Surrogate-model predictions

ML-predicted HSE06 gives the nearest-neighbour configuration of Lu at a site normally held by Ge and B occupying one Ge site in α-quartz GeO2 (P3121) a binding energy for E_F pinned at the conduction band's bottom of -0.32 eV.